Machine-learning estimates, not calculations

In on Ge's site next to Te on Ge's site in diamond-cubic Ge (space group Fd-3m) was studied in surrogate HSE, where its binding energy of the complex (positive means attraction) for In$_\text{Ge}^{-}$ + Te$_\text{Ge}^{2+}$ -> (In$_\text{Ge}$–Te$_\text{Ge}$)$^{+}$ equals 0.89 eV.

Within estimated HSE, a pair made of Zn on the Si site and a vacant O site in alpha-quartz SiO$_{2}$ (remark: shallow levels aren't counted) is found to have an ε(-/2-) − E$_{v}$ of 5.16 eV.

Cr interstitial migration in rutile TiO$_{2}$ (space group P4$_{2}$/mnm) (singly positive) was studied in estimated HSE, where its migration barrier equals 0.83 eV.

Within estimated HSE, a pair made of substitutional S and a Co interstitial defect in diamond (C) is found to have a binding energy of the complex (positive means attraction) for S$_\text{C}^{+}$ + Co$_\text{i}^{+}$ -> (S$_\text{C}$–Co$_\text{i}$)$^{2+}$ of -0.87 eV.

A pair made of Ga on the Zn site and P on the O site in wurtzite ZnO was studied in ML-predicted HSE (remark: shallow levels aren't counted), where its E$_{c}$ − ε(2+/+) equals 2.2 eV.

A pair made of Lu on the In site and a Li interstitial defect in bixbyite In$_{2}$O$_{3}$ (space group Ia-3) was studied in ML-HSE, where its binding energy of the complex (positive means attraction) for Lu$_\text{In}^{0}$ + Li$_\text{i}^{+}$ -> (Lu$_\text{In}$–Li$_\text{i}$)$^{+}$ equals 0 eV.

Within ML-predicted r²SCAN, Ba interstitial migration in zincblende InP (space group F-43m) (doubly positive) is found to have a migration barrier of 1.4 eV.

Within surrogate HSE, a pair made of a C-on-Si antisite and Pt on the Si site in 4H-SiC is found to have a binding energy of the complex (positive means attraction) for C$_\text{Si}^{0}$ + Pt$_\text{Si}^{2-}$ -> (C$_\text{Si}$–Pt$_\text{Si}$)$^{2-}$ of 0.2 eV.

Li on Al's site next to a vacancy of La in rhombohedral LaAlO3 (space group R-3c) was studied in surrogate HSE, where its binding energy of the complex (positive means attraction) for Li$_\text{Al}^{0}$ + Va$_\text{La}^{2-}$ -> (Li$_\text{Al}$–Va$_\text{La}$)$^{2-}$ equals 1.04 eV.

Vacancy-mediated Na diffusion on the Al sublattice in corundum Al$_{2}$O$_{3}$ (space group R-3c) (net charge -5) was studied in estimated r²SCAN, where its migration barrier equals 2.49 eV.

Within estimated HSE, a pair made of La on the In site and a F interstitial defect in CuAu-type InGaAs$_{2}$ (long-range-ordered alloy) is found to have a binding energy of the complex (positive means attraction) for La$_\text{In}^{0}$ + F$_\text{i}^{+}$ -> (La$_\text{In}$–F$_\text{i}$)$^{+}$ of 0.35 eV.

Vacancy-mediated Nb diffusion on the Si sublattice in diamond-cubic Si (space group Fd-3m) (singly negative) was studied in ML-r²SCAN, where its migration barrier equals 2.09 eV.